Neural-network predictions for materials that may not exist

With an ML model of a learned potential, we obtain for amorphous As₉Sb₁₀Si₁₀Te₇₁ a density of 5.4 g/cm³.
Calculations on amorphous Ga₇₃Si₂₇ with an ML model of a learned potential yield a density of 4.4 g/cm³.